Approximate values from a learned model for possibly hypothetical materials (not calculations).

1. Sc12In2Cu4Ni2Ir3W (Amm2): ML-r²SCAN shear modulus G 42 GPa
2. hafnium cobalt germanide (Hf6CoGe2) (P-62m), (10-10) surface plane: ML-r²SCAN work function 3.9 eV
3. barium tin telluride (Ba5SnTe6) (C2/m), (20-1) surface plane: ML-r2SCAN+rVV10 surface formation energy 0.4 J m-2
4. gallium aluminum phosphide (GaAl2P3) (Cc), Mg-on-Al substitution (Mg_Al), growth conditions most conducive to defect formation: ML-r2SCAN with HSE06 band edges (remark: further charges may be stable) defect formation energy with E_F halfway between the VBM and CBM 0.7 eV
5. YGa2(11-20) deposited on InTaO4(010): ML-r2SCAN+rVV10 with HSE06 band edges (remark: this method failed a lab check) electron injection barrier 1.3 eV
6. amorphous (BaO)0.61(HfO2)0.19(SrO)0.2: ML-r2SCAN+rVV10 (remark: a learned potential made the glass) mass density 5.9 g/cm^3
7. Hf4Ga6Fe10Ni10Pt5 (Pnma): ML-r²SCAN Drude plasma frequency 2.4 eV
8. C8Br8As4 (P21/c): ML-HSE06 predicted band gap E_g 2.9 eV
9. interface of InxAl1−xSb (x = 0.5) with AlSb grown on GaSb(001): ML-HSE06 + SOC (remark: this method failed a lab check) band offset CBM(second layer) − CBM(first layer) 0.1 eV
10. thallium bismuth tungsten oxide (TlBiW2O8) (I-4): ML-r2SCAN+rVV10 hole effective mass 1.4 mₑ
11. bilayer of Ta2Te3: ML-r2SCAN+rVV10 (remark: this method failed a lab check) W_sep 0.35 J m-2
12. Ca2LuH3O2 (Cccm): ML-DD-RSH-CAM with spin-orbit coupling predicted band gap E_g 4.9 eV
13. aluminum tin bismuth sulfide (AlSn2Bi7S16) (Pnma): ML-r²SCAN shear modulus G 17 GPa
14. C8H16N2O6 (P1): ML-PBE0 E_f -0.5 eV atom⁻¹
15. intermetallic ScNbTcIn (F-43m): ML-r²SCAN predicted band gap E_g 0.0 eV
16. AgAlGeO4 (I-4), at T = 300 K: ML-r²SCAN κ_L (isotopically pure) 3.2 W/(m·K)
17. ScVSiTeO8 (100) (Pnma): an ML model of the study of adsorption in HSE06+D4 (starting from r2SCAN+rVV10's structures) adsorption energy of hydrogen from HSE06 with the D4 dispersion correction -0.5 eV
18. moskvinite-(Y) (KNa2YSi6O15), interstitial Au (Au_i), growth conditions most conducive to defect formation: ML-r2SCAN with HSE06 band edges (remark: further charges may be stable) defect formation energy with E_F halfway between the VBM and CBM 2.5 eV
19. thallium cadmium telluride (Tl2Cd7Te10) (C2): ML-HSE06 predicted band gap E_g 1.0 eV
20. amorphous C60N27Te13 (ρ = 2.151 g/cm³): ML-r2SCAN+rVV10 (remark: a learned potential made the glass) elastic modulus 124 GPa
21. amorphous Si0.96Zr0.04O0.528N0.981: ML-r2SCAN+rVV10 (remark: a learned potential made the glass) elastic modulus 193 GPa
22. Ba8OsAg2 (C2/m): ML-r²SCAN Drude plasma frequency 1.5 eV
23. intermetallic La2VRh5Be2 (P4/mbm): ML-r2SCAN+rVV10 shear modulus G 47 GPa
24. Pb2CoWO6 (lead cobalt tungstate) (P-1), (01-2) surface plane, from the bulk band edges: ML-r2SCAN+U valence band maximum below the vacuum level 5.9 eV
25. YZn3 contact to 3C-SiC(100): ML-r2SCAN with HSE06 band edges (remark: this method failed a lab check) electron injection barrier 0.4 eV
26. Pb (metallic lead) (I41/amd): ML-r²SCAN average linear thermal expansion coefficient at 300 K 24 ppm/K
27. Ca5Au2 contact to Ge(110): ML-r2SCAN with HSE06 band edges (remark: this method failed a lab check) electron injection barrier 0.6 eV
28. K3Y9NO12F9 (010) (Pmc21), from the bulk band edges: ML-HSE06 valence band maximum below the vacuum level 4.5 eV
29. 1L PdSe2/Nb2CS2 interface: ML-r2SCAN+rVV10 ideal work of separation (unrelaxed) 0.3 J m-2
30. Al3ZnCu13Si4Pd2 (P312): ML-r²SCAN predicted band gap E_g 0.0 eV
31. LiTh2CuP2Se2 (P3m1), phosphorus–selenium anti-site defect pair, charge: 0: ML-r2SCAN+rVV10 site-exchange energy for two neighboring atoms 0.4 eV
32. Zn2O(OH)2 (P-3m1): ML-DD-r2SCANH with spin-orbit coupling predicted band gap E_g 5.0 eV